Values estimated by a neural network for known or invented materials (not first-principles results)

At the ML-HSE06 with spin–orbit coupling level, the In0.75Al0.25P/Al0.8125Ga0.1875Sb heterojunction, coherently strained to (001)-oriented GaAs (remark: this method failed a lab check) shows a conduction band discontinuity ΔEc (positive if higher in Al0.8125Ga0.1875Sb) of -0.18 eV.